{"formula": "Ca4Be2B2As3N3", "sg": "P21, #4", "xc": "ML-r2SCAN", "cohesive energy of the solid [eV per atom]": 4.90}
{"formula": "Cu2AgAlS4", "sg": "I-42m, #121", "xc": "ML-r2SCAN", "cohesive energy of the solid [eV per atom]": 3.83}
{"formula": "BaLa9As8SeS", "sg": "Cm, #8", "xc": "ML-r²SCAN+rVV10", "cohesive energy of the solid [eV per atom]": 5.48}
{"formula": "Rb5GeO3(HfH)(HfH2)", "sg": "Pc", "xc": "ML-r2SCAN", "cohesive energy of the solid [eV per atom]": 3.86}
{"formula": "Cs3Sr8Ga3H17N3", "sg": "P3m1, #156", "xc": "ML-r2SCAN", "cohesive energy of the solid [eV per atom]": 2.88}
{"formula": "C8H12CuN4O6V2", "sg": "P21/c", "xc": "ML-r²SCAN+rVV10", "cohesive energy of the solid [eV per atom]": 4.84}
{"formula": "Sr3Ca5TiCd14Te24", "sg": "Ima2", "xc": "ML-r²SCAN+rVV10", "cohesive energy of the solid [eV per atom]": 3.10}
{"formula": "Ba2CoPPd3C", "sg": "R3", "xc": "ML-r²SCAN+rVV10", "cohesive energy of the solid [eV per atom]": 4.76}
{"formula": "Os2NbZn", "sg": "Fm-3m", "xc": "ML-r²SCAN+rVV10", "cohesive energy of the solid [eV per atom]": 6.45}
{"formula": "Ca2ZnSb2", "sg": "Cm", "xc": "ML-r²SCAN+rVV10", "cohesive energy of the solid [eV per atom]": 3.29}
{"formula": "RbC2N2I3", "sg": "Pmmn, #59", "xc": "ML-r2SCAN", "cohesive energy of the solid [eV per atom]": 3.73}
{"formula": "CaIr2P2", "sg": "P-1", "xc": "ML-r²SCAN+rVV10", "cohesive energy of the solid [eV per atom]": 5.83}
{"formula": "Be5Sn2As", "sg": "I4/mcm", "xc": "ML-r2SCAN", "cohesive energy of the solid [eV per atom]": 3.28}
{"formula": "SrBiO2Cl", "sg": "Cmcm, #63", "xc": "ML-r2SCAN", "cohesive energy of the solid [eV per atom]": 4.46}
{"formula": "PbSiTe2", "sg": "Pm, #6", "xc": "ML-r²SCAN+rVV10", "cohesive energy of the solid [eV per atom]": 3.29}
{"formula": "Mo5O8", "sg": "P1", "xc": "ML-r2SCAN", "cohesive energy of the solid [eV per atom]": 5.78}
{"formula": "ErAu2InHf", "sg": "Pnma", "xc": "ML-r2SCAN", "cohesive energy of the solid [eV per atom]": 4.69}
{"formula": "Ta5Nb6Ga14Au2", "sg": "P-31m", "xc": "ML-r2SCAN", "cohesive energy of the solid [eV per atom]": 4.95}
{"formula": "Zr12V6FeMo2C6", "sg": "P-3m1, #164", "xc": "ML-r2SCAN", "cohesive energy of the solid [eV per atom]": 6.31}
{"formula": "Ti4AuAlN2", "sg": "Cc", "xc": "ML-r2SCAN", "cohesive energy of the solid [eV per atom]": 5.68}
{"formula": "ordered PtSn1.5Si0.5", "sg": "P-3m1, #164", "xc": "ML-r2SCAN", "cohesive energy of the solid [eV per atom]": 4.69}
{"formula": "Ca5SnGa2", "sg": "I4/mcm, #140", "xc": "ML-r2SCAN", "cohesive energy of the solid [eV per atom]": 2.96}
{"formula": "YVO2F", "sg": "P4mm, #99", "xc": "ML-r2SCAN", "cohesive energy of the solid [eV per atom]": 6.28}
{"formula": "Cu4Te5Ge", "sg": "P-62m, #189", "xc": "ML-r2SCAN", "cohesive energy of the solid [eV per atom]": 3.10}